Properties predicted by machine learning

ML-r2SCAN+rVV10 predicts that the hexagonal BN(0001)/rhombohedral Ca2AsI(10-14) interface (remark: this method failed a lab check) has an ideal work of separation (W_sep) of 0.30 J m-2.

ML-r2SCAN+rVV10 predicts that the triclinic HfZrO4(001) [baddeleyite (001)]/C49 ZrSi2(010) interface (remark: this method failed a lab check) has an ideal work of separation (W_sep) of 2.52 J m-2.

ML-r2SCAN+rVV10 predicts that the tetragonal CdZnTe2(100) [zincblende (110)]/fcc Au(110) interface (remark: this method failed a lab check) has an ideal work of separation (W_sep) of 1.25 J m-2.

ML-r2SCAN+rVV10 gives F-43m YNiSb(110) on Fd-3m ZnCr2O4(110) (remark: this method failed a lab check) an ideal work of separation (W_sep) of 2.16 J m-2.

ML-r2SCAN+rVV10 predicts that the tetragonal PrOCl(001)/trigonal La2O3(0001) interface (remark: this method failed a lab check) has an ideal work of separation (W_sep) of 0.62 J m-2.

ML-r2SCAN+rVV10 predicts that the cubic La2O3(110)/orthorhombic ScSi(111) interface (remark: this method failed a lab check) has an ideal work of separation (W_sep) of 1.34 J m-2.

ML-r2SCAN+rVV10 gives the cubic MgS(100)/hexagonal Ta2GaC(0001) interface, fit 2 (remark: this method failed a lab check) an ideal work of separation (W_sep) of 2.03 J m-2.

ML-r2SCAN+rVV10 predicts that the hexagonal Ti2AlC(0001)/fcc Pt(111) interface (remark: this method failed a lab check) has an ideal work of separation (W_sep) of 6.42 J m-2.

ML-r2SCAN+rVV10 predicts that the tetragonal Ba2Nb5O9(001)/tetragonal CuGaSe2(101) interface (remark: this method failed a lab check) has an ideal work of separation (W_sep) of 0.84 J m-2.

ML-r2SCAN+rVV10 predicts that the tetragonal MoO2(100)/cubic InAs(111)A interface (remark: this method failed a lab check) has an ideal work of separation (W_sep) of 0.75 J m-2.

ML-r2SCAN+rVV10 predicts that the cubic BN(110)/rosiaite-type PbSb2O6(10-12) interface (remark: this method failed a lab check) has an ideal work of separation (W_sep) of 1.25 J m-2.

ML-r2SCAN+rVV10 gives the rhombohedral Y2C(0001)/L12 NbIr3(111) interface (remark: this method failed a lab check) an ideal work of separation (W_sep) of 3.88 J m-2.

ML-r2SCAN+rVV10 predicts that the hexagonal Pr(0001)/hexagonal MoS2(0001) interface (remark: this method failed a lab check) has an ideal work of separation (W_sep) of 1.48 J m-2.

ML-r2SCAN+rVV10 predicts that R-3c LaCuO3(01-12) on P42/nmc HfO2(100) (remark: this method failed a lab check) has an ideal work of separation (W_sep) of 2.23 J m-2.

ML-r2SCAN+rVV10 gives the hexagonal WS2(0001)/cubic YN(100) interface (remark: this method failed a lab check) an ideal work of separation (W_sep) of 0.56 J m-2.

ML-r2SCAN+rVV10 predicts that the trigonal Si3N4(10-10)/tetragonal Zr3Ge(100) interface (remark: this method failed a lab check) has an ideal work of separation (W_sep) of 3.86 J m-2.